Calculated results with some random noise added

## zircon-type ZrSiO4, P–P defect pair (PSi–PSi)
approximate HSE06 results
remark: some electrons of P_Si–P_Si(-4) may be the host's own; P_Si–P_Si(-4) may not be converged
transition level ε(4-/2-) measured from the VBM: 6.26 eV

## C in Fd-3m, S on C's site next to interstitial H
approximate HSE06 results
transition level ε(0/+) measured from the VBM: 4.16 eV